Machine-learning estimates for real and hypothetical materials (not simulated directly):

Crystal	Symmetry	Case	Theory	Remark	Result
TiBa₃O₅	P4/nmm, No. 129	-	ML-r2SCAN	-	hole mass 1.60 m_e
YCuO3	Pnma	O migration by the vacancy mechanism, path: the easiest	ML-r2SCAN+U on a learned potential's paths	-	migration barrier 0.89 eV
K4Y2ZnCrSe6O2	P-1	-	ML-r2SCAN	-	electronic permittivity by r2SCAN 5.10
crystalline TaWN₂/HfO₂ interface	-	-	ML-r2SCAN	a learned potential made the glass; this method failed a lab check	effective work function 4.60 eV
PtCoFe	I4mm, No. 107	(101)-oriented surface	ML-r2SCAN	-	work function 4.44 eV
Cd4Al6MoO16	I-43m	Al on Cd's site, in the growth that favours it most	ML-r2SCAN with HSE06 band edges	further charges may be stable	formation energy with Fermi level in mid gap 0.18 eV
Pd₂Ni₆Ga₁₅Ho₁₈Y₄	Immm, No. 71	-	ML-r2SCAN	4f levels left out	predicted band gap 0.00 eV
a-Si₀.₇₂Ta₀.₂₈O₁.₅₈₃N₀.₃₇₁	-	-	an ML model of a learned potential	-	density 3.86 g/cm³
Pr₂SrSe₄	P1̄, No. 2	-	ML-r2SCANh	without LO-TO splitting	top optical phonon 188 cm⁻¹
VLaAt₆	P3̄1m, No. 162	-	ML-r2SCAN+U+rVV10	-	hole mass 3.20 m_e
Pt₆BiNi₃Cu₅Zn₂₂	R3m, No. 160	V_Bi⁰ defect, Bi-rich regime	ML-r2SCAN	-	defect formation energy 0.89 eV
Mo₂NbTa₃	P4/mmm, No. 123	-	ML-r2SCAN	-	shear modulus 55 GPa
Zr2Tc	Cmcm	-	ML-r2SCAN	-	bulk modulus 135 GPa
NiLiF₃	Pc, No. 7	T/K = 300	ML-r2SCAN	-	isotopically pure lattice thermal conductivity 5.3 W/(m K)
cubic Co₂FeGa(111) on orthorhombic Nd₂S₃(101)	-	-	ML-r2SCAN+rVV10	this method failed a lab check	work of separation 1.97 J/m²
MnTl₂Cl₄	P2₁/m, No. 11	-	ML-r2SCAN and r2SCAN+rVV10	-	electronic permittivity 3.62
CuRh₄La	P6̄m2, No. 187	-	ML-r2SCAN	-	bulk modulus 173 GPa
Co₂EuAs₂	I4/mmm, No. 139	-	ML-r2SCAN	-	shear modulus 51 GPa
Zr₂₀Y₆Ca₂O₅₁	Pm, No. 6	-	ML-r2SCAN	without LO-TO splitting	top optical phonon 763 cm⁻¹
NaCr(HPO4)2	C2/c	-	ML-HSE06	-	predicted band gap 5.15 eV
cubic LiGa(111)/rhombohedral RbErO₂(101̄4) interface	-	-	ML-r2SCAN+rVV10 with HSE06 band edges	this method failed a lab check; 4f levels left out	electron barrier 1.61 eV
AgZnBeNa₃F₈	C2/m, No. 12	-	ML-r2SCAN	-	mean electron mass 0.64 electron masses
a-Ga₉Te₈Se₈₃	-	-	ML-r2SCAN	a learned potential made the glass	static dielectric constant 11.7
Y₂LiCsTe₄	Cmcm, No. 63	-	ML-r2SCAN+rVV10	-	mean electron mass 0.52 electron masses